Approximate values from a learned model for known or invented materials (not simulated directly)

Compound	Space group	Method	Result
B1 Ca1 Pd2 Pt1	P-1	ML-r²SCAN	root-mean-square Fermi velocity 5.7 ×10⁵ m/s
Ga7Mg3N2	Cmmm	ML-r²SCAN	calculated density 5.0 g/cm^3
Pd1 Ru1 Ta1	P3m1	ML-r²SCAN	imaginary dielectric function ε_2 (interband only) at 2 eV 27
Cu2 Rh2 Sr1	I4/mmm	ML-r²SCAN	imaginary dielectric function ε_2 (interband only) at 5 eV 5.0